Neural-network predictions for materials that may not exist:

[ML-HSE06] Ag16Ba6CaMg7Zn (P-4m2, #115): predicted band gap = 0.00 eV
[ML-r2SCAN+rVV10] YNi2(110) (Fd-3m) on indium monosulfide (101) (Pnnm) (remark: this method failed a lab check): work of separation = 2.68 J/m²
[ML-r2SCAN with hybrid band edges] Si0.7Y0.3O1.35N0.34/gallium nitride interface (remark: a learned potential made the glass; this method failed a lab check): electron barrier = 2.83 eV
[ML-DD-RSH-CAM] ordered MgTe0.8Se0.2 (P3m1, #156), Sb(Se) (remark: further charges may be stable): transition level above valence band (+1/0) = 0.86 eV